Learned estimates of DFT results for known or invented materials (not simulated directly):

Compound & Method & Φ(Ir) − Φ(Zr₅N₆) [eV] \\
\hline
cubic Ir (100)/Zr₅N₆ (101̄0) [P6₃/mcm], fit 3 & ML-r2SCAN+rVV10 & 2.21 \\